Machine-learning estimates, not calculations

surrogate HSE06 gives Mo in place of one Hf atom paired with interstitial Fe in baddeleyite-type HfO2 a binding energy for E_F pinned at mid-gap of 0.08 eV.